Neural-network predictions (not first-principles results).

Calculations on a Cu2CTe3(1-10) slab (P1) with ML-r²SCAN+rVV10 yield an E_vac − EF of 4.86 eV.
With ML-HSE06, we obtain for Ca18SnGe6O4 (P2) an ε_inf of 12.2.
With ML-r²SCAN+rVV10, we obtain for a neutral V_Sn center in tin ditelluride (I-42d) (Sn-rich limit) a formation energy E_f of 1.36 eV.
With ML-r2SCAN, we obtain for RbMgH3 (P63/mmc) an ε_inf of 3.28.
With ML-HSE06, we obtain for a N_O center in ordered MgTi0.5Hf0.5SiO5 (P-1) (remark: further charges may be stable) an E(0/-1) - E_VBM of 2.12 eV.
With ML-HSE06, we obtain for BaCu2O4 (Imma) an ε_inf of 4.77.
Calculations on HfNiAl (P-62m) with ML-r2SCAN yield an estimated band gap Eg of 0.00 eV.
With an ML model of a dielectric-dependent hybrid with spin–orbit coupling, we obtain for NaTa0.25Sb0.75O3/KTa0.5Sb0.5O3 on Ba0.5Pb0.5TiO3(001) (remark: this method failed a lab check) a conduction band offset of the second layer with respect to the first layer of 1.27 eV.
Calculations on Fr4RuO5 (I4) with ML-HSE06 yield an ε_inf of 3.75.
With ML-r2SCAN, we obtain for HfNi3Se4 (P-43m) a B0 of 39.9 GPa.
Calculations on Dy2Zn9Te7S5 (P3) with ML-r2SCAN yield an electron band mass of 0.43 m_e.
With ML-r2SCAN, we obtain for the (21-31) surface of Mg3MoO6 (R-3) a γ_surf of 1.11 J/m^2.
Calculations on Y10Mg3Ru (P6_3/mmc) with ML-r2SCAN yield an E_form of -0.12 eV per atom.
With ML-r2SCAN, we obtain for Sr10As2Se7 (C2/m) (remark: without LO-TO splitting) a maximum zone-center phonon frequency (no LO-TO splitting) of 183 cm^-1.
Calculations on YZn2TaN4 (Pmn21) with ML-r2SCAN yield a hole eff. mass of 1.61 m_e.
With ML-r2SCAN, we obtain for Cu2HgTlSe4 (I-42m) an E_form of -0.24 eV per atom.
Calculations on Sr3Au4H11 (Fmm2) with ML-r2SCAN yield a B0 of 54 GPa.
With ML-r²SCAN+rVV10, we obtain for CsGeAsBr6 (P-1) an electron band mass of 0.98 m_e.
With ML-r2SCAN, we obtain for Ba5Ir4O14 (Cmmm) an E_form of -1.90 eV per atom.
Calculations on a-B0.53Si0.37Zn0.1O1.635 with ML-r2SCAN (remark: a learned potential made the glass) yield a static dielectric constant of 4.17.
With ML-RPBE, we obtain for a VCuAl2(001) slab (P4/mmm) a ΔE_S (RPBE) of -2.37 eV.
Calculations on a PdP3O9(010) slab (Cc) (from the bulk band edges) with ML-r2SCAN yield an IP of 8.69 eV.
Calculations on a Se_i center in BiVSe4 (I4_1/a) (under the most favorable growth conditions for the defect) with ML-r²SCAN with HSE06 band edges (remark: further charges may be stable) yield a formation energy for EF in the middle of the band gap of 1.12 eV.
Calculations on a-Hf0.74La0.2Sc0.06O1.87 with ML-r²SCAN with HSE06's shift (remark: a learned potential made the glass; this method failed a lab check) yield an estimated Tauc gap energy ET of 5.51 eV.
Calculations on a dilute Pd impurity in titanium (P6_3/mmc) with ML-r2SCAN yield a solution enthalpy referenced to the pure solute element of -0.73 eV.
With ML-r²SCAN+rVV10, we obtain for the cubic zinc sulfide (100)/Zr3GeO8 (001) interface (remark: this method failed a lab check) a work of separation of 1.01 J/m^2.
Calculations on Sc vacancy in La3ScO6 (R-3) with ML-r²SCAN with HSE06 band edges (remark: further charges may be stable) yield an E(+1/0) - E_VBM of 1.13 eV.
Calculations on Li2SrCr2Se5 (P-1) with ML-r2SCAN yield a total (electronic + ionic) dielectric constant of 16.2.
With ML-r2SCAN, we obtain for La4CrOSe6 (Pmn21) a shear modulus G of 29.6 GPa.
Calculations on Sc6U2Si6Mo2O33 (P1) with ML-r2SCAN yield an E_form of -3.16 eV per atom.
Calculations on Li2Ga2GeTe6 (Fdd2) with ML-r2SCAN yield an ε_inf of 7.66.
Calculations on Ru7PtO16 (P-6m2) with ML-r2SCAN (remark: without LO-TO splitting) yield a maximum zone-center phonon frequency (no LO-TO splitting) of 711 cm^-1.